Output of a DFT surrogate (not simulated directly):

compound; theory; remark; result
InP0.25As0.75–CdSe heterointerface on a (001) InAs substrate; ML-HSE06 with spin–orbit coupling; this method failed a lab check; hole barrier from the first layer into the second 0.70 eV
amorphous SiO2/HfO2 interface modified by an oxide layer of 50 at.% Ba and 50 at.% Sr on a cation basis; ML-r2SCAN; "a learned potential made the glass; this method failed a lab check; the HfO2 is largely crystalline"; threshold shift -1.289 V